Estimates, from a fitted model

# ML-estimated fundamental gap [electron volts]; ML-estimated Debye temperature [K]; ML-estimated incompressibility [GPa]; ML-estimated volume per atom [Å³]
VTe$_4$In | 0.33 150 26 29.4
Li$_3$Ca$_{0.03}$Sr$_{0.97}$MnN$_3$ | 1.11 500 74 11.72
RbTlC$_4$N$_4$ | 5.62 120 10 22.3
Nd$_{0.1}$La$_{0.9}$Tm$_3$O$_6$ | 5.50 390 150 14.82
Cu$_{0.46}$Ag$_{0.54}$InTe$_2$ | 0.91 170 38 31.2
Cs$_2$RbBiCl$_6$ | 3.34 140 15 35.9
S$_{2.1}$O$_{0.9}$N | 2.89 200 9 19.11
Zr0.97Co0.03O2 (P42/mnm) | 4.67 620 190 11.80
DyGaO$_{0.9}$Te$_{2.1}$ | 1.11 190 42 25.2
Cd$_{0.01}$In$_{0.99}$Te$_{0.01}$P$_{0.99}$ | 1.40 300 68 25.5
Sr3CoPt0.8Rh0.2O6 (C2/c) | 1.69 360 130 13.49
TbNbS$_4$ | 1.62 290 80 21.3
Rb$_3$Ta$_2$AsO$_{11}$ | 4.14 290 56 16.97
Sc2Tl2Si4PdS16 | 1.98 230 26 24.1
SbSiBi | 0.21 180 43 27.8
MnP$_2$O$_9$ | 1.93 350 27 13.71